Estimated by a model fitted to DFT

orthorhombic NiSi (space group Pnma), V_Ni-mediated P_Ni diffusion by ML-predicted DFT (r2SCAN) → migration barrier 2.18 eV
ZrO2 (space group P21/c), Mo migration by the vacancy mechanism, monoclinic, on Zr's site, paired with a vacancy of Zr, charge -2 by ML-predicted hybrid DFT (HSE06) → migration barrier 3.13 eV